Neural-network predictions for known or invented materials (not simulated directly)

Mg2Hf2Cs6S21 [#10] by ML-r2SCAN and r2SCAN+rVV10 -> static dielectric constant κ 7.6
NdSr2SbO6 [#7] by ML-DFT (r2SCAN) -> static dielectric constant κ 16.9
KSb2Cl7 [#2] by ML-DFT (r2SCAN) -> static dielectric constant κ 13.1
MgCu2Se2 [#58] by ML-r2SCAN and HSE06 -> static dielectric constant κ 14.9
BaTeO3 (barium tellurite) [#9] by ML-DFT (r2SCAN) -> static dielectric constant κ 14.3
SnCu2SiSe4 [#121] by ML-DFT (r2SCAN) -> static dielectric constant κ 21.9
Cu2SiO4 [#62] by ML-r2SCAN+U -> static dielectric constant κ 7.1
MgBeSi2N4 [#82] by ML-DFT (r2SCAN) -> static dielectric constant κ 8.4
Li4CaTiO21 [Cmcm] by ML-DFT (r2SCAN) -> static dielectric constant κ 9.9
CaCdMo2O8 [R3] by ML-DFT (r2SCAN) -> static dielectric constant κ 9.6
Gd2PrO4Cl [#123] by ML-DFT (r2SCAN) -> static dielectric constant κ 18.2
LiAuF4 (lithium tetrafluoroaurate) [#8] by ML-DFT (r2SCAN) -> static dielectric constant κ 4.90
V2LiO5 [#31] by ML-r2SCAN+U, with HSE06's ε∞ -> static dielectric constant κ 10.7
OsSc8Si7O28 [#8] by ML-r2SCANh -> static dielectric constant κ 11.0
GaCl3O9 [#8] by ML-DFT (r2SCAN) -> static dielectric constant κ 5.74
RuFeCa4O8 [#65] by ML-r2SCAN+U and HSE06 -> static dielectric constant κ 29.0
SnSrSe2 [#14] by ML-r2SCAN and r2SCAN+rVV10 -> static dielectric constant κ 18.9
InBiSe3 [#11] by ML-r2SCAN and r2SCAN+rVV10 -> static dielectric constant κ 32.4
ordered BaSe0.8S0.2 [#139] by ML-r2SCAN and r2SCAN+rVV10 -> static dielectric constant κ 12.8
Nb2RbLaO7 [#8] by ML-DFT (r2SCAN) -> static dielectric constant κ 54.8
LiRbS [#129] by ML-DFT (r2SCAN) -> static dielectric constant κ 8.1
Ba6CaHf6Pb2O21 [R3] by ML-DFT (r2SCAN) -> static dielectric constant κ 50.8
TiTl2Br6 [#14] by ML-r2SCAN and r2SCAN+rVV10 -> static dielectric constant κ 18.4
Na2CdSiS4 [Pc] by ML-r2SCAN+rVV10 -> static dielectric constant κ 6.8